ML-r²SCAN predicts that neutral Va_O in Y₄CuW₃O₁₂ (P1̄) (oxygen-rich environment) has a defect formation enthalpy ΔHf of 5.1 eV.

ML-r2SCAN+U predicts that Si₃Te₂Pb₁₂O₂₁ (I4/mmm) has a conduction-band effective mass of 0.7 m_e.

ML-HSE06 + spin-orbit coupling predicts that the In₀.₈₁₂₅Ga₀.₁₈₇₅As₀.₇₅Sb₀.₂₅/AlAs₁₋ₓSbₓ (x = 0.875) heterojunction, coherently strained to (110)-oriented GaSb (remark: this method failed a lab check) has a hole barrier from the first layer into the second layer of 0.1 eV.

ML-r2SCAN+rVV10 with HSE06 band edges predicts that the interface between platinum(001) and titanium dioxide (001) (anatase structure) has an n-type Schottky barrier height of 0.7 eV.

ML-r2SCAN+U+rVV10 predicts that Ga₆AuI₂F₉ (Pmn2₁) has a conduction-band effective mass of 0.5 m_e.

ML-r²SCAN predicts that the Cu(Ba) alloy at 750 K has a grain-boundary segregation free energy ΔG_seg of -2.3 eV.

ML-r²SCAN predicts that Ag₂Al (Immm) has a shear elastic modulus of 34 GPa.

ML-r2SCAN+rVV10 with HSE06 band edges predicts that monoclinic arsenic telluride (100)/cubic cadmium selenide (110) has a hole barrier from the film into the substrate of 0.8 eV.

ML-r2SCAN with HSE06's shift gives amorphous Si62Al38 oxide (remark: a learned potential made the glass; this method failed a lab check) an estimated Tauc gap of 6.5 eV.

ML-HSE06+D3 gives K₂Zn₉Sb₂Te₈Se₅ (Cc) an estimated band gap of 1.7 eV.

an ML model of the study of adsorption in HSE06 (starting from r2SCAN's structures) gives the (110) Co₂TiGa surface (Fm3̄m) an E_ads(H) from HSE06 of -1.1 eV.

ML-r2SCAN+rVV10 on a learned potential's paths gives Ag migration by the vacancy mechanism in AgGaSe2 (I-42d) (charge: 1, path: the easiest) a migration barrier of 0.5 eV.